Surrogate-model predictions

NbRh₃(110) on Ti₈Se₃(001) / surrogate r²SCAN+rVV10 / work of separation (WoS) 4.25 J m-2
Pd₄S(100) on ferroelectric orthorhombic HfO₂(210) / surrogate r²SCAN+rVV10 (remark: this method failed a lab check: work of separation) / work of separation (WoS) 1.57 J m-2
CrO₂(101) on Mo₂N(100) / surrogate r²SCAN+rVV10 / work of separation (WoS) 2.78 J m-2
YSe(100) on TiSi₂(010) [Cmcm] / surrogate r²SCAN+rVV10 / work of separation (WoS) 1.96 J m-2
Cu(111) on LaCu₂(0001) / surrogate r²SCAN+rVV10 / work of separation (WoS) 3.08 J m-2
CuAu(101) on SnSe(111) [Cmcm] / surrogate r²SCAN+rVV10 (remark: this method failed a lab check: work of separation) / work of separation (WoS) 1.17 J m-2
InP(110) on Sc₄C₃(110) / surrogate r²SCAN+rVV10 / work of separation (WoS) 2.42 J m-2
As₂O₅(100) on ZnGa₂O₄(100) / surrogate r²SCAN+rVV10 / work of separation (WoS) 1.73 J m-2
Hf₃AlN(001) on AuSn(0001) / surrogate r²SCAN+rVV10 / work of separation (WoS) 2.99 J m-2
YNi₂(111) on cubic La(111) / surrogate r²SCAN+rVV10 / work of separation (WoS) 2.47 J m-2
Dy(0001) on Zr₃Te(101) / surrogate r²SCAN+rVV10 / work of separation (WoS) 2.22 J m-2
TiSi(110) on CaZnF₄(001) / surrogate r²SCAN+rVV10 (remark: this method failed a lab check: work of separation) / work of separation (WoS) 1.01 J m-2
Pm-3n W(100) on Fm-3m Ca(100) / surrogate r²SCAN+rVV10 / work of separation (WoS) 2.53 J m-2
F-43m ZnTe(110) on P4/nmm NaMgAs(001) / surrogate r²SCAN+rVV10 / work of separation (WoS) 0.24 J m-2
Pt(111) on V-ended SrVO3(001) (cubic perovskite structure) / surrogate r²SCAN+rVV10 (remark: this method has passed no lab check, and failed one on pairs that react) / interfacial cleavage energy 1.6 J m-2
Nb₅Si₃(101) on tetragonal MoO₂(101) / surrogate r²SCAN+rVV10 / work of separation (WoS) 3.51 J m-2
TiTc(111) on bcc W(110) / surrogate r²SCAN+rVV10 / work of separation (WoS) 5.13 J m-2
NbAs(001) on Pd₇Se₄(010) / surrogate r²SCAN+rVV10 / work of separation (WoS) 3.63 J m-2
ZrRh₃(111) on Si(110) / surrogate r²SCAN+rVV10 (remark: this method failed a lab check: work of separation) / work of separation (WoS) 4 J m-2
ZnSnAs₂(110) on SrS₂(112) / surrogate r²SCAN+rVV10 / work of separation (WoS) 0.88 J m-2
Li₂AgSb(100) on CdZnTe₂(100) [zincblende (110)] / surrogate r²SCAN+rVV10 / work of separation (WoS) 0.73 J m-2
P-421c Pd4Se(100) on P6/mmm BaAg5(11-21) / surrogate r²SCAN+rVV10 / work of separation (WoS) 2.92 J m-2
GaP(111)B on PbI₂(0001) / surrogate r²SCAN+rVV10 / work of separation (WoS) 0.21 J m-2
Os(0001) on MgSiN2(100) (β-NaFeO2 structure) / surrogate r²SCAN+rVV10 (remark: this method failed its lab check) / interfacial cleavage energy 2.57 J m-2
PbF₂(111)–Ru(0001) interface / surrogate r²SCAN+rVV10 (remark: this method failed a lab check: a work of adhesion's change between two substrates) / interfacial cleavage energy 1.03 J m-2